Predictions of a model fitted to DFT for possibly hypothetical materials (not simulated directly).

Np₃Se₈Th₅ [R3̄m] / ML-r2SCAN / elastic tensor component C33 117 GPa
NaNiVO4 [R-3] / ML-r²SCAN+U / maximum local moment m_max 1.7 μB